Calculated results with some random noise added

Hafnium at an aluminum site next to a missing oxygen atom in rhombohedral LaAlO3 (R-3c) was studied in approximate HSE06, where its transition level above valence band (+3/+2) equals 2.62 eV.
Within approximate HSE06, F on the O sublattice in the first coordination shell of N occupying one O site in HfSiO4 (I41/amd) (remark: the host may rearrange around F_O–N_O(-2)) is found to have a 0/-2 level, VBM-referenced of 5.84 eV.
Within approximate HSE06, H migration by the interstitial mechanism in Ge (Fd-3m) (diamond-cubic, charge +1) is found to have a kinetic barrier to long-range diffusion (in all three dimensions) of 0.47 eV.
A single Cu interstitial paired with Ga on the Al sublattice at nearest-neighbour distance in α-Al2O3 (R-3c) was studied in approximate HSE06, where its binding energy of the +1 complex equals -0.24 eV.
Within approximate HSE06, a missing Al atom beside Si in place of one Al atom in zinc-blende AlAs (remark: Si_Al–v_Al can rearrange into a lower defect; v_Al can rearrange into a lower defect) is found to have a E_B (neutral) of 1.96 eV.
Within approximate r2SCAN, the -1 state of interstitially diffusing Cl in zinc-blende InP is found to have a migration barrier (in all three dimensions) of 0.86 eV.
Within approximate r2SCAN, Mn atom at an interstitial site carrying total charge +2 in bulk hexagonal BN (unpaired electrons: 5) is found to have a kinetic barrier to long-range diffusion (within the (0 0 1) plane) of 0.39 eV.
Sb on Si's site next to interstitial Si in diamond cubic Si (Fd-3m) was studied in approximate HSE06 (remark: the host may rearrange around Sb_Si–Si_i(-1)), where its transition level above valence band (0/-1) equals 0.5 eV.
One Sn atom in place of a host Ga atom adjacent to O substituting for As in zinc-blende GaAs (F-43m) was studied in approximate HSE06, where its ε(+2/0) above the valence band maximum equals 0.14 eV.
The +1 state of interstitial Ru in orthorhombic Si2N2O (unpaired electrons: 3) was studied in approximate HSE06, where its diffusion barrier (along [0 0 1]) equals 0.46 eV.
Within approximate HSE06, the H interstitial carrying total charge -1 in zinc-blende GaSb is found to have a long-range migration barrier (in all three dimensions) of 0.39 eV.
Vacancy-mediated Si_Zn (V_Zn partner) [0] in zinc-blende ZnSe was studied in approximate r2SCAN, where its migration barrier (in all three dimensions) equals 2.03 eV.